Estimates, from a fitted model

# ML-estimated phonon thermal conductivity [W/(m K)]; ML-estimated total thermal conductivity [W/(m K)]; ML-estimated volume per atom V₀ [Å³]
lithium cobalt bismuth arsenide LiCoBiAs2, 2.7 8 18.5
Mo0.44Cu4.56SiC2, 3.0 8 11.5
O6BiSb, 7.5 6.3 12.9
barium titanium ruthenium oxide Ba2TiRuO6, 4.4 3.0 13.0
europium barium arsenide Eu2BaAs2, 1.4 1.6 33
Ca5Ga2P6, 2.5 2.3 22
barium cobalt selenide BaCoSe2, 1.3 1.2 26
YbMgCo intermetallic [F-43m], 4.7 14 21
K2As7Zn5Ga4Sb, 2.1 1.9 23
Ni3HfSb5, 2.6 17 19.5
niobium tantalum cobalt antimonide Nb0.0162Ta0.7938CoSb, 3.0 4.0 17.7
Sr4TmZn2Sb4As, 1.0 0.8 29
Na4Zr2In4Bi6Sb, 0.73 4.9 28
BaCaPb intermetallic [Pnma], 1.0 0.9 38
cerium gallium sulfide CeGaS3, 2.0 1.3 22
Eu0.94Fe3.75Ru0.25Sb12.07, 1.5 1.6 23
hafnium zirconium copper antimonide Hf0.1Zr4.9CuSb3, 4.7 11 21
erbium cadmium sulfide Er3Cd2S7, 3.8 2.7 24
CoPO [Pnma], 27 13 11.0
lanthanum chromium arsenide LaCrAs3, 3.3 5.1 20
bismuth chromium sulfide BiCrS, 2.1 1.9 22
copper lithium bismuth sulfide Cu0.0098Li0.0002Bi2S3, 1.0 0.9 25
GdCoBi, 2.8 2.0 22
VSiTe3, 2.4 1.4 27
nickel tin phosphide NiSnP2, 7.5 18 17.2
lithium silver arsenide Li3Ag3As2, 1.3 6.1 17.3
gallium tin silver selenide Ga3SnAg3Se8, 0.77 0.59 25
Ce0.91Fe2.8In1.2Sb11.97 [Im-3], 1.2 1.2 24
Cu0.89Ag0.11InTe2, 2.9 2.7 30
strontium iron rhodium antimonide Sr0.94Fe3.8Rh0.2Sb12.08, 1.6 1.6 23
EuSbSn, 1.6 6.9 30
niobium cesium cobalt antimonide Nb0.344Cs0.516CoSb, 2.4 5.0 25